Estimates, from a fitted model

# ML-estimated Debye θ [kelvin]; ML-estimated total thermal conductivity [W/(m K)]; ML-estimated average atomic volume [Å³/atom]; ML-estimated formation energy [eV/atom]
tetragonal Ru2DyGe2 (I4/mmm) = 300 21 17.45 -0.67
Co3Ho2Si5 = 470 12 14.73 -0.73
Li2CuBi = 240 20 17.02 -0.37
CeRb = 96 11 59.8 0.12
SrGa0.61Al0.39Ge = 280 11 24.9 -0.56
Al3Sn2Eu2 = 250 7.3 25.3 -0.55
Ru3ZrC = 490 42 13.34 -0.40
Sm3BO = 290 15 20.3 -1.41
Ru5FeZr2B2 = 420 15 13.29 -0.53
Cd2RhPr = 190 19 21.6 -0.49
PbPd2Mg = 190 38 17.34 -0.54
cubic La0.95Y0.05 (Im-3m) = 150 10 37.7 -0.01
Zn2K2Te3 = 170 1.0 32.7 -0.87
TbCdPt = 200 21 21.3 -0.86
HfAuSi = 310 13 17.06 -0.67
Ti3.17Zr1.83Sn3 = 330 5.7 20.1 -0.59
RbMn0.95Zn0.05F3 = 380 2.5 15.29 -3.03
Ca5Co = 220 17 36.9 -0.02
Mo3Ga0.25Al0.75C2 = 470 14 12.08 -0.21
LaCu2B2 = 380 23 14.33 -0.29
V2P0.37S0.63C = 620 17 11.40 -0.77
NiNdAs = 290 8 19.35 -1.11
Cd2Sn (Fm-3m) = 170 38 25.6 -0.01
Co5Ba = 260 13 15.88 0.07